Approximate values from a learned model for materials that may not exist (not calculations)

ML-r²SCAN+rVV10 and r²SCAN run on MgSe (F-43m) finished: largest energy harvesting figure of merit e31,f²/ε = 1.03 GPa
ML-DFT-r2SCAN run on monoclinic LiY(CN2)2 (#11) finished: C12 = 46 GPa
ML-DFT-r2SCAN run on Nb4Ni2In5 (P2/m) finished: resistivity × MFP, worst axis = 45.8 ×10⁻¹⁶ Ω m²
ML-DFT-HSE06 run on rhombohedral Be2Zn8HgTe11 (#166) finished: predicted direct gap Eg^dir = 1.77 eV